Estimates from a network trained on simulations for possibly hypothetical materials (not simulated directly)

Within ML-r²SCAN, the Nb₂Cu₂Te(101) surface (I4/mmm, no. 139) is found to have a surface energy of 1.2 J/m². the SiSe₂(112) surface (I4₁22, no. 98) was studied in ML-r²SCAN, where its surface energy equals 0.3 J/m². Within ML-r2SCAN+rVV10, the Tb₃Al₆Sn₅(011) surface (Immm, no. 71) is found to have a surface energy of 0.9 J/m². Within ML-r²SCAN, the tetragonal Heusler GaMnPt₂(102) surface is found to have a surface energy of 1.5 J/m². the Y₂Be₂ZrO₇(101) surface (P4̄2₁m, no. 113) was studied in ML-r²SCAN, where its surface energy equals 1.3 J/m². the BaSnS₂(101̄4) surface (R3̄m, no. 166) was studied in ML-r2SCAN+rVV10, where its surface energy equals 0.3 J/m². Within ML-r²SCAN, the NbCu₄In₅(102) surface (P4/mmm, no. 123) is found to have a surface energy of 0.9 J/m². Within ML-r²SCAN, the ScInSe₃(112̄0) surface (R3c, no. 161) is found to have a surface energy of 0.5 J/m².